# Learned estimates of DFT results for materials that may not exist (not first-principles results)

| Compound | Symmetry | Method | Longitudinal wave speed c$_{L}$ [km s⁻¹] |
|---|---|---|---|
| HfInGa$_{3}$Ag$_{6}$O$_{11}$ | Cc | ML-r²SCAN | 4.89 |
| Mn$_{3}$Cu$_{2}$NiSe$_{2}$S$_{4}$ | Cmcm | ML-r²SCAN | 4.64 |
| SrAm$_{2}$TiN$_{4}$ | P1 | ML-r²SCAN | 4.54 |
| BaAg$_{2}$Zn$_{2}$ | I4/mmm | ML-r²SCAN | 3.11 |
| TiTaSb | I4/mmm | ML-r²SCAN | 4.33 |
| La$_{2}$Zr$_{4}$NiAg | Amm2 | ML-r²SCAN | 3.87 |
| Ti8FeSiB6Te9 | R3m | ML-r²SCAN | 4.75 |
| Ra3Lu2O6 | P3 | ML-r²SCAN | 3.98 |
| Gd$_{2}$Si$_{2}$O$_{7}$ | C2/m | ML-r²SCAN | 6.35 |
| Sr2MgN2 | P21/m | ML-r²SCAN+rVV10 | 5.23 |
| K$_{3}$HfZr$_{2}$Sc$_{3}$Zn | C2/m | ML-r²SCAN | 3.32 |
| Mg$_{24}$Cu$_{4}$Si$_{3}$AgPd$_{11}$ | P1 | ML-r²SCAN | 4.99 |
| Pr$_{3}$AsS$_{5}$Cl$_{2}$ | Cc | ML-r²SCAN | 4.35 |
| YbGe$_{13}$ | Fm-3c | ML-r²SCAN | 4.66 |
| Mg$_{14}$Al$_{7}$FeAu$_{47}$ | P4$_{2}$/mnm | ML-r²SCAN | 3.48 |
| ZnInGaTeS$_{3}$ | P1 | ML-r²SCAN+rVV10 | 4.03 |
| Mg5Cd15Te12Se8 | Cmcm | ML-r²SCAN+rVV10 | 3.35 |
| Mn$_{4}$VPO$_{8}$ | P-1 | ML-r²SCAN+U | 6.82 |
| Hf12H16C2BrN9O6 | P-1 | ML-r²SCAN+rVV10 | 3.93 |
| NdCoO$_{2}$ | R-3m | ML-r²SCAN | 5.33 |
| W$_{2}$AlAs$_{3}$ | Pm | ML-r²SCAN | 5.51 |
| Ba6CaLa2Ni21B6 | P-3m1 | ML-r²SCAN | 4.33 |
| CdFe$_{3}$ | C2/m | ML-r²SCAN | 4.53 |
| MnNi$_{6}$Rh$_{2}$ | C2/m | ML-r²SCAN | 5.86 |